Surrogate-model predictions

{"formula": "Fd-3m Mg2GeO4(110) on P-62m SrP(10-10)", "xc": "ML-r²SCAN+rVV10", "W_sep [J m-2]": 2.43}
{"formula": "P63/mmc Mg(10-11) on C2/m AlNbO4(20-1)", "xc": "ML-r²SCAN+rVV10", "remark": "this method failed a lab check: work of separation", "W_sep [J m-2]": 0.6}
{"formula": "Fd-3m YNi2(100) on P213 PtAl(110)", "xc": "ML-r²SCAN+rVV10", "W_sep [J m-2]": 3.3}
{"formula": "Nb5Se4 (100)/BAs (110) junction", "xc": "ML-r²SCAN+rVV10", "remark": "this method failed a lab check: work of separation", "W_sep [J m-2]": 1.09}
{"formula": "HfW2 (100)/LuMg (100) junction", "xc": "ML-r²SCAN+rVV10", "W_sep [J m-2]": 3.85}
{"formula": "NbP (101)/K2Te (111) junction", "xc": "ML-r²SCAN+rVV10", "remark": "this method failed a lab check: work of separation", "W_sep [J m-2]": 0.31}
{"formula": "C2/m Ni3Sn4(001) on P63/mcm Mn5Ge3(10-10)", "xc": "ML-r²SCAN+rVV10", "W_sep [J m-2]": 2.03}
{"formula": "NiSi (111)/TaS2 (0001) junction", "xc": "ML-r²SCAN+rVV10", "W_sep [J m-2]": 1.7}
{"formula": "CoPt (100)/CaMoO4 (001) junction", "xc": "ML-r²SCAN+rVV10", "remark": "this method failed a lab check: work of separation", "W_sep [J m-2]": 1.38}
{"formula": "Li3NbO4 (110)/AgInSe2 (110) junction", "xc": "ML-r²SCAN+rVV10", "W_sep [J m-2]": 0.63}
{"formula": "RbYS2 (10-14)/Mg2Si (111) junction", "xc": "ML-r²SCAN+rVV10", "W_sep [J m-2]": 0.62}
{"formula": "Gd2BiO2 (001)/Ta2GaC (0001) junction", "xc": "ML-r²SCAN+rVV10", "W_sep [J m-2]": 3.29}
{"formula": "Y2BiO2 (001)/ZrTe (10-10) junction", "xc": "ML-r²SCAN+rVV10", "W_sep [J m-2]": 2.24}
{"formula": "Cmcm HfSi2(021) on Fm-3m Au(110)", "xc": "ML-r²SCAN+rVV10", "W_sep [J m-2]": 2.64}
{"formula": "Ba2PCl (0001)/AlAs (111)A junction", "xc": "ML-r²SCAN+rVV10", "W_sep [J m-2]": 0.71}
{"formula": "NdPt2 (100)/Nb3Sn (111) junction", "xc": "ML-r²SCAN+rVV10", "W_sep [J m-2]": 3.61}